GaP (P2/m), P and Ga on each other's sites, charge: 0 by ML-r2SCAN -> energy cost of swapping two nearby atoms 2.56 eV
BaCaMgO7Si2 (P2_1), absolute temperature 300 K by ML-r2SCAN -> isotopically pure lattice thermal conductivity 1.61 W/m-K
AuBe/a-SiO2 gate stack by ML-r2SCAN (remark: a learned potential made the glass) -> ideal work of separation with unrelaxed surfaces 1.13 J m-2
MoO3 (Pnma), Nb on Mo's site by ML-r2SCAN+rVV10 with HSE06 band edges (remark: further charges may be stable) -> (0/−1) charge transition level above the VBM 1.51 eV
CCo3V(221) (Pm-3m) by ML-r2SCAN -> work function Φ 4.53 eV
Ag2Pt3S4 (P2_1/c) by ML-r2SCAN+rVV10 -> estimated energy gap 0.44 eV
Ba3H2O5Y2 (Imm2) by ML-r2SCAN+U, with HSE06's ε∞ -> ε_s 19.1
TiH2 on AlGaAs2(001) by ML-r2SCAN -> interface energy per unit area 0.92 J m-2
LuY(BO3)2 (P-1), Cr on Y's site by ML-DD-RSH-CAM (remark: further charges may be stable) -> (+1/0) charge transition level above the VBM 1.49 eV
C3Co2Fe2NiTh2(01-11) (P3) by ML-r2SCAN -> work function Φ 3.44 eV
C2H9N4Se4P (Cc) by ML-r2SCAN+rVV10 -> m_h* 4.3 m_0
amorphous Hf63La30Si7 oxynitride with 42% N by ML-r2SCAN+rVV10 (remark: a learned potential made the glass) -> modulus of elasticity 121 GPa
Fm-3m Rb2Te(110) on P-4m2 Si3Ge(110) [diamond structure (100)], fit 2 by ML-r2SCAN+rVV10 with HSE06 band edges -> valence band offset ΔE_v (positive if lower in Si3Ge) -1.42 eV
Si0.55La0.45O1.78 glass by ML-r2SCAN (remark: a learned potential made the glass) -> formation energy -3.32 eV atom⁻¹
MgRh2Si (P4/mmm), neutral vacant magnesium site (VMg), Mg-rich by ML-r2SCAN -> formation energy 1.63 eV
Pd (Fm-3m), dilute Sb solute by ML-r2SCAN -> enthalpy of dissolution of the solute from its elemental form -1.73 eV
CaO5Te2 (P2_1/c) by ML-r2SCAN -> estimated energy gap 3.96 eV
amorphous Mg73Al21Zr6 oxynitride with 44% N by ML-r2SCAN (remark: a learned potential made the glass) -> total dielectric constant (electronic + ionic) 11.7
Al3CaY3 (P-1) by ML-r2SCAN -> estimated energy gap 0.00 eV
Ba2HfO6Tc (Fm-3m) by ML-r2SCAN -> ε_s 23.2
junction between LaScO3 and KTaO3, coherently strained to (001)-oriented AgNbO3 by an ML model of a dielectric-dependent hybrid + SOC (remark: this method failed a lab check) -> valence band offset ΔE_v (positive if lower in KTaO3) 0.23 eV
Sr0.75W0.25O1.5 glass by ML-r2SCAN+rVV10 (remark: a learned potential made the glass) -> density (d) 5.20 g/cm3
Cl4NO3Rb3Zn (Pnma) by ML-r2SCAN -> estimated energy gap 4.08 eV
AsCuO4Pb (I4mm) by ML-r2SCAN -> m_h* 3.4 m_0